Approximate values: calculated results with some random noise added.

[approximate HSE] The pair binding energy (energy released on pairing) for Fermi level at the valence band maximum for Be on Ga's site next to a vacancy of In in CuAu-I ordered InGaAs2 (P-4m2, an ordered alloy) (remark: Be_Ga–v_In(0) can rearrange into a lower defect; the host may rearrange around Be_Ga–v_In(0); Be_Ga–v_In can rearrange into a lower defect; v_In can rearrange into a lower defect) is about 1.14 eV.
According to approximate r²SCAN, the segregation free energy at grain boundaries (ΔF_seg) for the Mo host with Ni solute at T = 550 K equals -1.31 eV.
The approximate r²SCAN data give the energy change on moving the impurity from the main interface site to the Ga site in the first atomic layer of GaAs for Sn in place of Ga or In at the interface of In0.25Ga0.75As on GaAs(001) (1.56×10¹⁴ per cm²) as about 0.1 eV.
The approximate r2SCAN+rVV10 with HSE06 band edges prediction for the CBO (Sr4P2O relative to NaErS2) of a film of Sr4P2O(110) (I4/mmm) on NaErS2(0001) (R-3m) (remark: 4f levels left out) is about 1.1 eV.
The entry for arsenene on MoSi2N4 (remark: this method failed a lab check: barrier for holes) records the approximate r2SCAN+rVV10 with HSE06 band edges VBO (MoSi2N4 relative to arsenene) as -0.5 eV.
For the Ni host with Mn solute at T = 750 K, approximate r²SCAN gives the segregation free energy at grain boundaries (ΔF_seg) as -0.13 eV.
Evaluating the diffusion activation energy Q for Ti migration by the vacancy mechanism in Co (P63/mmc, hcp, on Co's site, paired with a vacancy of Co) with approximate r²SCAN gives 3.1 eV.
The segregation energy from bulk Al0.5Ga0.5As that approximate r²SCAN assigns to B in place of Al or Ga at the interface of Al0.5Ga0.5As on GaAs(001) (1.56×10¹⁴ per cm²) is about -0.07 eV.
